A fitted model's guesses for materials that may not exist (not first-principles results):

Q: What does ML-r2SCAN+rVV10 and HSE06 give for Ra₂BiFeS₅ [P2₁, no. 4]?
A: The static dielectric constant ε0 is 16.1.

Task: estimate the ML-r2SCAN+U result for YAlCu₃O₆ [Cc, no. 9].
Answer: bulk modulus K 152 GPa

Task: estimate the ML-r2SCAN+rVV10 result for a film of Pd(001) on Y-terminated YB₂(112̄1) (remark: this method failed a lab check).
Answer: separation work 3.92 J m-2

Task: estimate the ML-r²SCAN result for Ra3ThRu2O9 [C2/c].
Answer: bulk modulus K 119 GPa